Estimates, from a fitted model

Columns: ML-estimated atomic volume [Å³]; ML-estimated shear modulus G [GPa]; ML-estimated incompressibility [GPa]; ML-estimated thermal conductivity k [W m⁻¹ K⁻¹]; ML-estimated Debye temperature Θ_D [K]
Al<sub>2</sub>Mo<sub>5</sub>O<sub>16</sub>, 13.6 35.7 47 4.09 400
Zr4Sb2N, 19.2 63 130 5.6 290
BiSeO, 20 22.9 73 1.19 180
AgPt<sub>7</sub>Zn<sub>2</sub>, 14.9 73 210 48.9 260
AlC3V4, 10.5 149 210 25.9 790
RbAg<sub>2</sub>BiO<sub>3</sub> [P2<sub>1</sub>/c], 19.2 14.6 33 0.62 170
RbBaGdS<sub>3</sub>, 29 23.6 41 1.47 230
HgMg<sub>7</sub>O<sub>12</sub>, 10.5 71 130 4.09 570
C8H4F2BrAgO, 12.7 5.2 12 1.47 200
K<sub>4</sub>Te<sub>5</sub>S<sub>3</sub>, 34 8.3 16 0.84 160
Eu<sub>5</sub>Se<sub>3</sub>N<sub>5</sub>Cl, 19.1 39.4 80 3.21 260
CsKCl2, 35 8.5 17 1.38 180
KSNO2, 17.5 8.8 16 1.62 250
K2Hf(BO3)2, 12.8 40.9 71 3.36 410
PtF2, 13.6 24.1 110 9.1 220
KLuTe2, 34 19.1 31 2.06 180
ZrYH<sub>5</sub>C<sub>6</sub>Cl<sub>4</sub>O<sub>2</sub>, 16.4 7.7 13 1.91 230
TmH<sub>3</sub>Ge<sub>3</sub>O<sub>6</sub>, 13.4 20.1 34 1.50 290
Ba2Ca0.4Sr0.6TeO6, 15.4 57 110 1.71 390
SbSeBr<sub>0.95</sub>I<sub>0.05</sub>, 29 10.7 22 0.83 150
FeH<sub>2</sub>CO<sub>3</sub>, 10.6 20.5 49 2.36 400
MnGe<sub>2</sub>Os<sub>3</sub>Pt<sub>3</sub>, 14.6 85 260 7.3 250
PrZn<sub>2</sub>Ni<sub>2</sub>, 17.0 29.6 90 24.4 250
EuH<sub>2</sub>ClO<sub>2</sub>, 12.3 29.7 60 3.46 330